# Estimates from a network trained on simulations for materials that may not exist (not calculations)

Formula; Symmetry; Functional; r2SCAN gap with SOC [eV]
BaHgSnSe4 (barium mercury tin selenide); Ama2; ML-r2SCAN + SOC; 1.69
Ge2In2MgRaS8; P1; ML-r2SCAN + SOC; 2.20
RbGaPbO3; P21/m; ML-r2SCAN + SOC; 2.76
AgCsPSSe2; C2/m; ML-r2SCAN + SOC; 1.70